Surrogate-model predictions for real and hypothetical materials (not simulated directly).

When a H(i) center in pentalithium aluminate in #61 (in the growth regime where the defect forms most readily) is calculated with ML-r²SCAN with HSE06 band edges (remark: further charges may be stable), the midgap formation energy is 1.53 eV.
When NiAl2S4 in #227 is calculated with ML-r2SCAN (remark: without LO-TO splitting), the top zone-centre optical mode is 443 cm-1.
We ran ML-r²SCAN+rVV10 on a stack of two Pt2GaTe3 monolayers (remark: this method failed a lab check) and found that its work of adhesion is 0.543 J/m².
We ran ML-RPBE on the (011) surface of BaSrAgAu in Amm2 and found that its RPBE-calculated hydrogen adsorption energy ΔE_H* is -0.24 eV.
We ran ML-r2SCAN on In4Fe3Cu6Te8S2 in #160 and found that its bulk elastic modulus is 52 GPa.
We ran ML-r2SCAN on ordered Sr0.5Ca0.5IrGa in #99 and found that its ω_p is 2.41 eV.
When Cs7Ag3 in #164 is calculated with ML-r2SCAN, the bulk elastic modulus is 8.0 GPa.
When the junction between AlAs and Zn0.3125Mg0.6875S0.875Te0.125, coherently strained to (001)-oriented GaAs is calculated with ML-HSE06 + spin-orbit coupling (remark: this method failed a lab check), the conduction band discontinuity ΔE_c (positive if higher in Zn0.3125Mg0.6875S0.875Te0.125) is 0.08 eV.
We ran ML-r2SCAN on Al and Ni on each other's sites in Ni2AlO2N in Cmc21 (charge: 0) and found that its antisite pair formation energy (nearby sites) is 1.12 eV.
When In3WO7 in #63 is calculated with ML-HSE06, the estimated energy gap is 0.73 eV.
We ran ML-r2SCAN on non-crystalline Si0.34Al0.33Ta0.21Y0.12O1.88 (remark: a learned potential made the glass) and found that its E_form is -3.09 eV atom⁻¹.
We ran an ML model of a learned potential on amorphous Al56Nb29Sc12Si3 oxide and found that its mass density is 3.89 g cm⁻³.